At the ML-r²SCAN+rVV10 with HSE06 band edges level, Ta(110) deposited on SrO(110) (rock salt type) shows a barrier height Φ_Bn of 0.5 eV.